Approximate values from a learned model

Cu₂P₂O₇ [Fdd2, No. 43] by ML-PBEsol+U => longitudinal e_max 0.45 C m⁻²
Cd₄SnGeS₈ [I-42m, No. 121] by ML-r²SCAN => longitudinal e_max 0.32 C m⁻²
Ca₃Gd₄O₉ [R3, No. 146] by ML-r²SCAN => longitudinal e_max 0.69 C m⁻²
Zn₄Hf₄O₁₁ [P1, No. 1] by ML-r²SCAN => longitudinal e_max 1.44 C m⁻²
Be3AlIn8As11 [I-42d] by ML-r2SCAN+rVV10 and r2SCAN => longitudinal e_max 0.06 C m⁻²
Si3W(PO4)6 [R3] by ML-r²SCAN => longitudinal e_max 0.15 C m⁻²
Rb₃Cu₂F₇ [C2, No. 5] by ML-r2SCAN+U and HSE06 => longitudinal e_max 0.11 C m⁻²
Eu₂Gd₄CuSi₂O₁₃ [Cm, No. 8] by ML-PBEsol+U => longitudinal e_max 0.79 C m⁻²
Bi12TiO20 [I23] by ML-r²SCAN => longitudinal e_max 1.36 C m⁻²
Sn₄Zr₄O₁₁ [Pm, No. 6] by ML-r²SCAN => longitudinal e_max 1.59 C m⁻²
La3Y3AlIn3NiS16 [R3m] by ML-r2SCAN and HSE06 => longitudinal e_max 0.71 C m⁻²
NiHfSi₄O₁₁ [Pna2₁, No. 33] by ML-r2SCAN+U and HSE06 => longitudinal e_max 0.15 C m⁻²
Ga₂TeSi₂O₈ [P4bm, No. 100] by ML-r2SCAN+U and HSE06 => longitudinal e_max 0.95 C m⁻²
Dy₃CuSiSe₇ [P6₃, No. 173] by ML-r2SCAN and HSE06 => longitudinal e_max 1.37 C m⁻²
RbKSc2S4 [P-6m2] by ML-r2SCAN+rVV10 and r2SCAN => longitudinal e_max 0.10 C m⁻²
BaCaAlCuI₈ [P1, No. 1] by ML-r2SCAN+rVV10 and r2SCAN => longitudinal e_max 0.19 C m⁻²
BaCaSnF₆ [P3, No. 143] by ML-r²SCAN => longitudinal e_max 1.28 C m⁻²
SrGe₂O₅ [C2, No. 5] by ML-r²SCAN => longitudinal e_max 0.95 C m⁻²
Zn₃BeS₄ [I-42m, No. 121] by ML-r²SCAN => longitudinal e_max 0.07 C m⁻²
Ba₂ZnSi₂O₈ [P4bm, No. 100] by ML-r2SCAN+U and HSE06 => longitudinal e_max 0.58 C m⁻²
ScRhSe [P2₁3, No. 198] by ML-r²SCAN => longitudinal e_max 0.30 C m⁻²
In₇PdTiO₈ [F-43m, No. 216] by ML-r²SCAN => longitudinal e_max 0.52 C m⁻²
BaTi₂O₅ [C2, No. 5] by ML-r²SCAN => longitudinal e_max 1.38 C m⁻²
Ag₂IrBS₄ [I-4, No. 82] by ML-r²SCAN => longitudinal e_max 0.33 C m⁻²
ScGa₃(BO₃)₄ [R32, No. 155] by ML-r²SCAN => longitudinal e_max 0.77 C m⁻²
Sc₃AsS₇ [C222₁, No. 20] by ML-r²SCAN => longitudinal e_max 0.29 C m⁻²
Ag₂SiTeS₂ [Imm2, No. 44] by ML-r2SCAN+rVV10 and r2SCAN => longitudinal e_max 0.32 C m⁻²
LiDyNiWO₆ [P2₁, No. 4] by ML-r2SCAN+U and HSE06 => longitudinal e_max 0.94 C m⁻²
Co₃AsO₇ [C222₁, No. 20] by ML-r²SCAN => longitudinal e_max 0.14 C m⁻²
Ca₂MnP₂ [Cmc2₁, No. 36] by ML-r2SCAN and PBEsol+U => longitudinal e_max 0.47 C m⁻²
C₁₆H₁₆ClNO₃S [P2₁, No. 4] by ML-r²SCAN => longitudinal e_max 0.09 C m⁻²
GeB₄Se₇ [Pmn2₁, No. 31] by ML-r²SCAN => longitudinal e_max 0.32 C m⁻²